Machine-learning estimates, not calculations

{"formula": "Hf0.5Zr0.5O2 in hafnia's polar orthorhombic form, with Hf and Zr in alternate (001) planes", "case": "titanium atom occupying a hafnium site paired with a Be_i interstitial", "xc": "ML-predicted HSE06", "remark": "shallow levels aren't counted", "E(+3/+2) − E_VBM [eV]": 0.41}